Estimated by a model fitted to DFT

Fm-3m Ag(111) on Fm-3m Al(100) was studied in estimated r²SCAN+rVV10, where its work of separation equals 2 J/m2. hexagonal titanium diboride (10$\bar{1}$1) with a cubic lithium(110) overlayer was studied in estimated r²SCAN+rVV10, where its work of separation equals 2.3 J/m2. rhombohedral antimony(0001) with a cubic TiRu(110) overlayer was studied in estimated r²SCAN+rVV10, where its work of separation equals 2.2 J/m2. Within estimated r²SCAN+rVV10, cubic strontium sulfide (100) with a tetragonal cadmium germanium arsenide (110) overlayer is found to have a work of separation of 0.5 J/m2. the yttrium tantalate ($\bar{1}$11) (M′-fergusonite structure)/sodium(110) interface was studied in estimated r²SCAN+rVV10 (remark: this method failed a lab check: a work of adhesion's change between two substrates), where its work of separation equals 0.6 J/m2. Within estimated r²SCAN+rVV10, I4/mcm Cr5B3(101) on C2/m CoGe(110) is found to have a work of separation of 4.5 J/m2. orthorhombic dicalcium aluminate (010) with a hexagonal technetium(0001) overlayer was studied in estimated r²SCAN+rVV10 (remark: this method failed a lab check: work of separation), where its work of separation equals 1.7 J/m2. Within estimated r²SCAN+rVV10, Re(0001) on TiSi2(001) (C54 structure) (remark: this method has passed no lab check, and failed one on pairs that react) is found to have a work of separation of 4.3 J/m2. Within estimated r²SCAN+rVV10, tetragonal boron arsenate (100) with a cubic neodymium monotelluride (100) overlayer (remark: this method failed a lab check: work of separation) is found to have a work of separation of 1.5 J/m2. Pm-3m YB6(110) on R-3m Ba3As2O8(01-12) was studied in estimated r²SCAN+rVV10 (remark: this method failed a lab check: work of separation), where its work of separation equals 1.6 J/m2. Within estimated r²SCAN+rVV10, Pm-3m CoAl(111) on R-3m Th3N4(01-15) (remark: this method failed a lab check: work of separation) is found to have a work of separation of 2.8 J/m2. Within estimated r²SCAN+rVV10, Fm-3m Co2MnSn(100) on P4/mmm FePt(101) is found to have a work of separation of 4 J/m2.